{"formula": "P-43m Cu3VS4(100) on I41/amd TiO2(112)", "xc": "ML-r2SCAN+rVV10", "remark": "this method failed a lab check", "interfacial work of separation [J/m^2]": 0.61}
{"formula": "Fm-3m BaF2(111) on Pnma LaAsTe(001)", "xc": "ML-r2SCAN+rVV10", "remark": "this method failed a lab check", "interfacial work of separation [J/m^2]": 0.70}
{"formula": "tetragonal Cu2CdSnS4(103) covered by cubic TmMg(100)", "xc": "ML-r2SCAN+rVV10", "remark": "this method failed a lab check", "interfacial work of separation [J/m^2]": 3.95}
{"formula": "MAX-phase Ti2AlN(10-10) covered by bcc Li(110)", "xc": "ML-r2SCAN+rVV10", "remark": "this method failed a lab check", "interfacial work of separation [J/m^2]": 1.42}
{"formula": "orthorhombic SiS2(010) covered by CsCl-type TmTl(100)", "xc": "ML-r2SCAN+rVV10", "remark": "this method failed a lab check", "interfacial work of separation [J/m^2]": 2.55}
{"formula": "trigonal PtSe2(0001) covered by γ′-Cu3Al(100)", "xc": "ML-r2SCAN+rVV10", "remark": "this method failed a lab check", "interfacial work of separation [J/m^2]": 1.01}
{"formula": "monoclinic Ga2O3(100) covered by C15 ZrW2(110)", "xc": "ML-r2SCAN+rVV10", "remark": "this method failed a lab check", "interfacial work of separation [J/m^2]": 2.42}
{"formula": "Pm-3m Pd3Sn(100) on I4/mmm Ca4P2O(001)", "xc": "ML-r2SCAN+rVV10", "remark": "this method failed a lab check", "interfacial work of separation [J/m^2]": 1.99}
{"formula": "tetragonal TiAl3(101) covered by SiO2(001) (P41212)", "xc": "ML-r2SCAN+rVV10", "remark": "this method failed a lab check", "interfacial work of separation [J/m^2]": 2.51}
{"formula": "monoclinic TiS3(001) covered by tetragonal PdS(110)", "xc": "ML-r2SCAN+rVV10", "remark": "this method failed a lab check", "interfacial work of separation [J/m^2]": 0.35}
{"formula": "tetragonal Ba2CaWO6(001) covered by fcc Al(100)", "xc": "ML-r2SCAN+rVV10", "remark": "this method failed a lab check", "interfacial work of separation [J/m^2]": 1.39}
{"formula": "rhombohedral SrNiF6(11-20) covered by tetragonal TiH2(101)", "xc": "ML-r2SCAN+rVV10", "remark": "this method failed a lab check", "interfacial work of separation [J/m^2]": 3.65}
{"formula": "tetragonal Sr3SiO5(101) covered by fcc Pt(110)", "xc": "ML-r2SCAN+rVV10", "remark": "this method failed a lab check", "interfacial work of separation [J/m^2]": 1.69}
{"formula": "monoclinic ScTaO4(010) covered by orthorhombic KCuO2(110)", "xc": "ML-r2SCAN+rVV10", "remark": "this method failed a lab check", "interfacial work of separation [J/m^2]": 0.73}
{"formula": "Fm-3m LaTe(100) on P-62m SrP(10-10)", "xc": "ML-r2SCAN+rVV10", "remark": "this method failed a lab check", "interfacial work of separation [J/m^2]": 0.99}
{"formula": "orthorhombic PdP2O6(010) covered by β-Mo2N(100)", "xc": "ML-r2SCAN+rVV10", "remark": "this method failed a lab check", "interfacial work of separation [J/m^2]": 1.59}
{"formula": "hexagonal perovskite Ba5Nb4O15(0001) covered by delafossite PtCoO2(11-20)", "xc": "ML-r2SCAN+rVV10", "remark": "this method failed a lab check", "interfacial work of separation [J/m^2]": 1.18}
{"formula": "monoclinic Pd5B2(11-1) covered by trigonal BaMg2P2(0001)", "xc": "ML-r2SCAN+rVV10", "remark": "this method failed a lab check", "interfacial work of separation [J/m^2]": 2.16}
{"formula": "cubic BaSnO3(100) covered by chalcopyrite MgGeAs2(100)", "xc": "ML-r2SCAN+rVV10", "remark": "this method failed a lab check", "interfacial work of separation [J/m^2]": 1.57}
{"formula": "Imma Zn2SnO4(001) [spinel (100)] on P-3m1 CaMg2Sb2(0001)", "xc": "ML-r2SCAN+rVV10", "remark": "this method failed a lab check", "interfacial work of separation [J/m^2]": 1.66}
{"formula": "SiO2(001) (P41212) covered by rhombohedral InSe(0001), lattice match 2", "xc": "ML-r2SCAN+rVV10", "remark": "this method failed a lab check", "interfacial work of separation [J/m^2]": 0.61}
{"formula": "Pnma MoGe2(001) on Pm-3m ScAl3(111)", "xc": "ML-r2SCAN+rVV10", "remark": "this method failed a lab check", "interfacial work of separation [J/m^2]": 2.82}
{"formula": "orthorhombic YAlO3(110) covered by trigonal HfTe2(0001)", "xc": "ML-r2SCAN+rVV10", "remark": "this method failed a lab check", "interfacial work of separation [J/m^2]": 0.35}
{"formula": "tetragonal AgAlS2(110) covered by cubic ScPd3(100)", "xc": "ML-r2SCAN+rVV10", "remark": "this method failed a lab check", "interfacial work of separation [J/m^2]": 1.92}
{"formula": "cubic GaAs(111)A covered by tetragonal PdSe(100), lattice match 2", "xc": "ML-r2SCAN+rVV10", "remark": "this method failed a lab check", "interfacial work of separation [J/m^2]": 1.25}
{"formula": "monoclinic B4C(010) covered by cubic HfW2(111)", "xc": "ML-r2SCAN+rVV10", "remark": "this method failed a lab check", "interfacial work of separation [J/m^2]": 5.53}
{"formula": "cubic BaO(100) covered by fluorite-type PtIn2(111)", "xc": "ML-r2SCAN+rVV10", "remark": "this method failed a lab check", "interfacial work of separation [J/m^2]": 0.75}
{"formula": "orthorhombic YSi(010) covered by cubic LaCd(100)", "xc": "ML-r2SCAN+rVV10", "remark": "this method failed a lab check", "interfacial work of separation [J/m^2]": 1.73}
{"formula": "cubic Ir(100) covered by rock-salt HoS(100)", "xc": "ML-r2SCAN+rVV10", "remark": "this method failed a lab check", "interfacial work of separation [J/m^2]": 3.65}
{"formula": "P-3m1 Ge2Sb2Te5(0001) on I41/amd GdVO4(100)", "xc": "ML-r2SCAN+rVV10", "remark": "this method failed a lab check", "interfacial work of separation [J/m^2]": 0.32}
{"formula": "CaZnOS(110) (Cmcm) covered by hcp Er(10-10)", "xc": "ML-r2SCAN+rVV10", "remark": "this method failed a lab check", "interfacial work of separation [J/m^2]": 2.76}
{"formula": "cubic InP(110) covered by CsCl-type TbZn(100)", "xc": "ML-r2SCAN+rVV10", "remark": "this method failed a lab check", "interfacial work of separation [J/m^2]": 2.44}